Estimated by a model fitted to DFT

compound, method, remark, result
I4/m Ti5Te4(100) on P4/nmm ZrSiSe(001), estimated r2SCAN+rVV10, -, work of separation (WoS) 0.2 J m⁻²
Ta2C(01-11) on top of OsP2(001), estimated r2SCAN+rVV10, this method failed a lab check: work of separation, work of separation (WoS) 3.5 J m⁻²
Nb2AlC(0001) on top of V(111), estimated r2SCAN+rVV10, -, work of separation (WoS) 4.5 J m⁻²
Ta(100) on top of AuZn(110), estimated r2SCAN+rVV10, -, work of separation (WoS) 3.5 J m⁻²
Al(001) coating on Si2N2O(110), estimated r2SCAN+rVV10, this method failed its lab check, interfacial cleavage energy 1.6 J m⁻²
cubic CuI(110) on top of SrY2O4(001), estimated r2SCAN+rVV10, -, work of separation (WoS) 0.6 J m⁻²
InSe(0001) (P-6m2) on top of hexagonal MoTe2(0001), estimated r2SCAN+rVV10, -, work of separation (WoS) 0.2 J m⁻²
I4/mcm Zr2Ni(101) on P-6m2 MoC(10-10), estimated r2SCAN+rVV10, -, work of separation (WoS) 4.8 J m⁻²
NdGa2(0001) on top of TiC(100), estimated r2SCAN+rVV10, -, work of separation (WoS) 2.3 J m⁻²
Os(0001) on top of HfS3(001), estimated r2SCAN+rVV10, this method failed a lab check: work of separation, work of separation (WoS) 1.5 J m⁻²
NiSi(111) on top of LaP(100), estimated r2SCAN+rVV10, this method failed a lab check: work of separation, work of separation (WoS) 2 J m⁻²
DyCl3(021) on top of Cu2HgSiTe4(110), estimated r2SCAN+rVV10, -, work of separation (WoS) 0.2 J m⁻²